Surrogate-model predictions

* β-SiC, defect pair of a platinum atom occupying a carbon lattice site and a vanadium atom occupying a carbon lattice site: estimated HSE06 binding energy of the complex (> 0 is attractive) for (Pt_C–vanadium_C) (q = +1) formed from Pt_C (q = 0) + vanadium_C (q = +1) 0.66 eV
* rock-salt MgO, complex of fluorine on the oxygen site and tin in place of one magnesium atom: ML-predicted HSE06 binding energy when E_F lies at the conduction band's bottom 1.53 eV
* α-Al2O3 (R-3c), Ni on Al's site next to Sn on Al's site: ML-HSE06 (remark: shallow levels aren't counted) transition level above valence band (+2/+1) 0.65 eV
* ZrO2 (P21/c), +1 state of Sc on interstitial sites, monoclinic: estimated HSE06 long-range migration barrier 2.35 eV